Formula  Space group  Method  Shear modulus G [GPa]
ScZnNAl  Pmmm  ML-r2SCAN  84
Sr4CaAl5Sn  P-6m2  ML-r2SCAN  26.4